crystal  space group  case  functional  result
SnIrS  No. 14  T = 300 K  ML-r2SCAN  isotopically pure lattice thermal conductivity 16.3 W/(m K)
GaIn$_{2}$GdCa$_{2}$O$_{8}$  No. 2  T = 300 K  ML-r2SCAN  isotopically pure lattice thermal conductivity 4.0 W/(m K)
NiTbAs  No. 216  T = 300 K  ML-r2SCAN  isotopically pure lattice thermal conductivity 5.0 W/(m K)
GaInCu$_{2}$Se$_{4}$  No. 121  -  ML-r2SCAN  mean lattice thermal conductivity with one isotope of each element at 300 K by the Boltzmann equation in r2SCAN 6.8 W/(m K)
InTaLa2O7  Imma  at 300 K  ML-r2SCAN  isotopically pure lattice thermal conductivity 2.79 W/(m K)
La3(SO6)(BO3)  P63  at 300 K  ML-r2SCAN  isotopically pure lattice thermal conductivity 2.29 W/(m K)
InLi$_{2}$BS$_{4}$  No. 82  -  ML-r2SCAN  mean lattice thermal conductivity with one isotope of each element at 300 K by the Boltzmann equation in r2SCAN 8.1 W/(m K)
V$_{2}$SrBa$_{5}$S$_{8}$O$_{6}$  No. 35  T = 300 K  ML-r2SCAN  isotopically pure lattice thermal conductivity 1.10 W/(m K)